The tabulated ML-estimated band gap of Al0.9Zn0.1N is 5.86 eV.
The tabulated ML-estimated total thermal conductivity of BaCr2Se4 is 0.76 W/(m K).
The tabulated ML-estimated elastic constant c11 of Rh0.95Co0.05 is 408 gigapascals.
The tabulated ML-estimated bulk modulus K of Cd3N2 is 119 GPa.
The tabulated ML-estimated cell parameter c of EuAsSe3 (P63/mmc) is 8.6 Angstrom.
The tabulated ML-estimated Debye temperature of Ne0.98Zr0.02 is 97.4 K.
The tabulated ML-estimated Vickers hardness H_V of YEuO4 is 13.7 GPa.
The tabulated ML-estimated band gap of Be2GeTe4 is 0.49 eV.